Estimates, from a fitted model

ML-estimated band gap [eV]:
Sr2PrTlS5: 2.17
MgRh2Se4: 1.09
Ba6In0.05Ga1.95SnSe11: 2.03
Yb2HgS4: 2.12
Nd2HgSe4: 1.45
K0.5Cs1.5NaBiCl6: 3.29
CuInS1.4Se0.6: 1.31
Re0.3W0.7OS (#216): 1.14
Cs4Hf2P5Se17: 1.86
KScTe2: 1.67
Sc3AsTe3: 0.35
Tl3LiSe2: 0.89
Nd0.2Ho0.8VO4: 3.63
Ge0.7Eu0.3S: 1.58
K0.86Na0.14TeI3: 1.48
ZrCdGeS4: 1.83
Mg0.3Cu0.7O: 1.00
Rb2ZnF4: 7.52
Ca1.96La0.04FeO3: 2.06
NaHo0.5Tm0.5GeO4: 5.16
Imma La5Cu6.33S6.93Cl0.07O4: 2.11
CaSr2As2: 1.70
Ba2Te3: 1.24
NaMg2V3Cu2O12 (#15): 2.00
HfI0.969Br2.261: 1.35
Ca6TiS8: 2.23
CrH2O4: 2.55
RbP4BiO12: 4.53
Cs2AgScCl6: 4.58
Cd3(AsS4)2: 2.43
ScSnTe3: 0.52
RbSi0.05La0.95S2 (#166): 3.64